According to ML-r²SCAN+rVV10, the (001) surface plane of Ge1 K1 Nd1 S4 in P2_1, #4 (from the bulk band edges) (remark: 4f levels left out) has an ionization energy of 4.52 eV.
At the ML-r²SCAN+rVV10 level, As1 Cd4 P2 Rb1 in R-3m, #166 shows a predicted E_gap of 0.18 eV.
At the ML-r2SCAN level, Mg4 Pt1 Rh1 Sc2 in Amm2, #38 shows an E_form of -0.58 eV atom⁻¹.
At the ML-r²SCAN+rVV10 level, single-layer HfSe2/Re(0001) shows an unrelaxed work of separation W_sep of 1.24 J/m².